Estimated by a model fitted to DFT

Pm-3m TmAu(110) on Pm-3n V3Sn(110) / surrogate r2SCAN+rVV10 / ideal work of separation (W_sep): 3.33 J/m^2